At the ML-HSE06 + spin-orbit coupling level, the InAlAs (In fraction 0.1875)–InAlAs (In fraction 0.8125) heterointerface grown on GaP(001) (remark: this method failed a lab check) shows a valence band step from the second layer to the first layer of -0.54 eV.